Properties predicted by machine learning for materials that may not exist.

Formula & Symmetry & Case & Functional & Remark & Result \\
\hline
amorphous Ni62Zr28N10 & - & - & ML-DFT (r2SCAN) & a learned potential made the glass & formation energy relative to the pure elements -0.5 eV atom⁻¹ \\
Er–ZnO(000-1) interface & - & - & ML-DFT (r2SCAN) & - & interfacial energy per unit area (γ_int) -7.1 J/m2 \\
amorphous As62Te38 & - & - & ML-r2SCAN+D3 & a learned potential made the glass & energy of formation (E_form) 0.1 eV atom⁻¹ \\
KNa5(O2)3 & Amm2 & - & ML-DFT (r2SCAN) & - & rigidity modulus 26 GPa \\
In0.39Sn0.26Zn0.19Si0.16O1.615 glass & - & - & ML-r2SCAN+rVV10 & a learned potential made the glass & formation energy relative to the pure elements -1.9 eV atom⁻¹ \\
Sr12Mg4Ga3Ag2 & P-3m1 & - & ML-DFT (r2SCAN) & - & estimated electronic band gap 0.0 eV \\
tetragonal ordered Sn0.25Ge0.25Si0.5 & I-42d & - & ML-G0W0 with spin-orbit coupling & - & estimated electronic band gap 1.0 eV \\
triclinic Ta3Tl4Cu9P12Se6 & P-1 & - & ML-DFT (r2SCAN) & - & α_V/3 at 300 K 14 ppm/°C \\
triclinic Y12Si5Se28 & P1 & - & ML-DFT (r2SCAN) & - & m_e* 1.6 mₑ \\
AlxGa1−xN (x = 0.5625)/In0.25Al0.375Ga0.375N heterojunction, coherently strained to (0001)-oriented GaN & - & - & ML-HSE06 + spin-orbit coupling & this method failed a lab check & VBO (Al0.5625Ga0.4375N relative to In0.25Al0.375Ga0.375N) -0.4 eV \\
trigonal Ca6La3MnGa9 & P-31m & - & ML-DFT (r2SCAN) & - & rigidity modulus 29 GPa \\
orthorhombic LiCrSiO4 & Imma & substitutional Cl impurity at the O site (ClO) & ML-hybrid DFT (HSE06) & further charges may be stable & charge-state transition level (+1/0) referenced to the VBM 4.0 eV \\
L12 ThRh3(100) grown on tetragonal SrNb4O6(001) & - & - & ML-r2SCAN+rVV10 & this method failed a lab check & ideal work of separation (W_sep) 2.7 J/m2 \\
trigonal EuPdGe & P321 & - & ML-DFT (r2SCAN) & - & B_0 77 GPa \\
Ga(010) on ZnAl2O4(001) (spinel structure) & - & - & ML-r2SCAN+rVV10 with HSE06 band edges & - & n-type Schottky barrier 2.6 eV \\
Cu3V2O8 & P-1 & (12-2) surface, from the bulk band edges & ML-DFT (r2SCAN) & - & ionisation energy 6.8 eV \\